crystal	space group	case	functional	remark	ionization potential [eV]
monoclinic VO(NbO4)	Cc	(010) face, from the bulk band edges	ML-r²SCAN	-	8.57
Li8TeSe3I6Cl18	R-3m	(20-25) surface, from the bulk band edges	ML-r2SCAN+rVV10	-	6.54
orthorhombic ordered Cs0.5Rb0.5F	Pnma	(001) face, from the bulk band edges	ML-HSE06	-	6.84
monoclinic ordered Mg0.8Cd0.2O	C2/m	(201) face, from the bulk band edges	ML-HSE06	-	5.78
tetragonal Mg3Mn2O6	I4/mmm	(103) face, from the bulk band edges	ML-r2SCAN+U	-	4.68
triclinic LaNdMo3S6O6	P1	(001) face, from the bulk band edges	ML-r²SCAN	4f levels left out	6.70
monoclinic scandium(III) sulfide	C2/m	(10-1) face, from the bulk band edges	ML-r2SCAN+rVV10	-	5.88
hexagonal BaMgSn2Se6	P-62m	(30-32) face, from the bulk band edges	ML-r²SCAN	-	5.81